A machine-learned model estimated all of the following values to approximate the stated functional; they are not calculations or measurements. Some random noise has been added.

The binding energy of the complex (neutral defects, energy cost of separating the pair) obtained with surrogate HSE06 for Li on Si's site next to interstitial C in diamond cubic Si (Fd-3m) is 3.9 eV.
Density functional theory with surrogate HSE06 puts the binding energy (positive if they attract) (between neutral defects) for Hf at the Si position paired with an interstitial Hf atom (Hf_Si–Hf_i) in zinc-blende SiGe (an ordered alloy) at 1.8 eV.
The value we adopt for the surrogate HSE06 neutral-interstitial binding energy of the Nb_i defect added to the dopant-decorated vacancy S4V in diamond cubic elemental silicon is 0.8 eV.
For the total binding energy of the Zn2Sb2V cluster in diamond cubic Si (Fd-3m) (remark: all defects neutral), surrogate HSE06 yields 7.04 eV.
Surrogate HSE06 | Pt_{Si}-Be_{Si} in Si-I | Eb (positive if bound) for neutral pair from neutral constituents | 1.0 eV
